These calculated values have been blurred a little, so none is exact

Compound, Symmetry, System, Method, Binding energy Eb (energy cost of separating the pair) for Si_Hf^- + Ta_Hf^0 -> (Si_Hf–Ta_Hf)^- [eV]
monoclinic HfO2, P21/c, Si on Hf's site next to Ta on Hf's site, approximate HSE06, 0.39